ML estimates for materials that may not exist (not calculations)

amorphous Si91B9 oxynitride with 6% N was studied in ML-r2SCAN+rVV10 (remark: a learned potential made the glass), where its gravimetric density equals 2.22 g cm⁻³.
Within ML-PBEsol, Ba3In2Sn2N2 (P63/mmc, no. 194) is found to have a heat of formation of -0.57 eV atom⁻¹.
Ba2SrS3O12 (P3m1, no. 156) (at a temperature of 300 K) was studied in ML-r2SCAN, where its lattice thermal conductivity κ_pure of isotopically pure material equals 0.84 W/(m·K).
Within ML-r2SCAN, BiNiO(AsO4) (P-1, no. 2) is found to have an electronic contribution to the dielectric constant from r2SCAN of 4.36.
the I-4 ZnAl2Te4 (001)/I41/amd BaCu2O2 (001) interface was studied in ML-r2SCAN+rVV10 with HSE06 band edges, where its valence band offset of ZnAl2Te4 with respect to BaCu2O2 equals 0.48 eV.
Ir(111) on B-ended AlB2(0001) (aluminium diboride structure) was studied in ML-r2SCAN+rVV10 (remark: this method failed a lab check), where its work of separation equals 4.24 J m-2.
the IrSrB2(001) surface (I4/mmm, no. 139) was studied in ML-r2SCAN+rVV10, where its work function φ equals 2.77 eV.
TlYThTe4 (Cm, no. 8) was studied in ML-r2SCAN+rVV10, where its hole mass equals 0.54 m_e.
Within ML-r2SCAN, the (10-10) surface of K6CdTe4 (P63mc) is found to have a surface energy σ of 0.19 J m-2.
Within ML-HSE06 + spin-orbit coupling, a MgS/In0.5625Al0.4375As heterostructure, strained to InP (001) (remark: this method failed a lab check) is found to have a valence band offset of MgS with respect to In0.5625Al0.4375As of -2.08 eV.
amorphous Fe65Nb6B29 was studied in ML-r2SCAN (remark: a learned potential made the glass), where its formation energy per atom equals -0.03 eV atom⁻¹.
ZrNi deposited on Si (111) was studied in ML-r2SCAN with HSE06 band edges (remark: this method failed a lab check), where its electron injection barrier equals 0.35 eV.
LiBa2Sr (R3m, no. 160) was studied in ML-PBEsol, where its room-temperature resistivity equals 68 μΩ cm.
Within ML-r2SCAN+rVV10, K2ZrSe3 (Cmcm, no. 63) (at a temperature of 300 K) is found to have a lattice thermal conductivity κ_pure of isotopically pure material of 0.75 W/(m·K).
TaPdSi3 (I4mm) was studied in ML-r2SCAN+rVV10, where its heat of formation equals -0.29 eV atom⁻¹.
C16H14Ga4Br5N (Pc, no. 7) was studied in ML-r2SCAN+rVV10, where its hole mass equals 6.3 m_e.
Within ML-HSE06, CuCd2NiO4 (P2/c, no. 13) is found to have a predicted E_g of 2.01 eV.
the V2InPt4(010) surface (Imm2, no. 44) was studied in ML-r2SCAN, where its surface energy σ equals 1.60 J m-2.
Within ML-HSE06 + spin-orbit coupling, a GaAs/AlAs0.5Sb0.5 heterostructure, strained to InP (001) (remark: this method failed a lab check) is found to have a valence band offset of GaAs with respect to AlAs0.5Sb0.5 of 0.23 eV.
the Sc6Rh2Zn(121) surface (Immm, no. 71) was studied in ML-RPBE, where its *CO adsorption energy ΔE from RPBE equals -2.48 eV.
Within ML-r2SCAN, Hf3Ti6In10Sn5 (P3m1) is found to have a heat of formation of -0.27 eV atom⁻¹.
PdSn3 on AlAs(110) was studied in ML-r2SCAN with HSE06 band edges (remark: this method failed a lab check), where its electron injection barrier equals 1.00 eV.
Within ML-r2SCAN+rVV10, the I222 Ag2BaSnS4 (010)/Pmn21 Ag3PS4 (010) interface (remark: this method failed a lab check) is found to have a work of separation of 0.50 J m-2.
Pt2Sc2O7 (C2/c, no. 15) was studied in ML-PBEsol+U (remark: without LO-TO splitting), where its highest optical phonon frequency at Γ equals 737 cm-1.
Within ML-r2SCAN+rVV10, the Se5H8OP2F4(021) surface (C2/c, no. 15) is found to have a surface energy σ of 0.15 J m-2.
amorphous Sr91Y9 oxide was studied in ML-r2SCAN+rVV10 (remark: a learned potential made the glass), where its gravimetric density equals 4.43 g cm⁻³.
Within ML-r2SCAN, CsNi2S3 (P-3m1, no. 164) is found to have a conduction-band effective mass of 0.84 m_e.
Al alloyed with B (T = 800 K) was studied in ML-r2SCAN, where its segregation free energy at grain boundaries (ΔF_seg) equals -0.77 eV.
CrCoSbO6 (P-31c, no. 163) was studied in ML-r2SCAN+U, where its hole mass equals 3.8 m_e.
Within ML-r2SCAN, the neutral Sr vacancy in Sr(SeCN)2 (C2/c, no. 15) (μ_Sr at the Sr-rich limit) is found to have a formation energy of 8.72 eV.
the R32 Ni3S2 (10-11)/Pnma BaCu2Se2 (100) interface was studied in ML-r2SCAN+rVV10 (remark: this method failed a lab check), where its work of separation equals 1.23 J m-2.
Ca3Ce2HfAs6 (Pnma, no. 62) was studied in ML-r2SCAN+rVV10, where its conduction-band effective mass equals 10.7 m_e.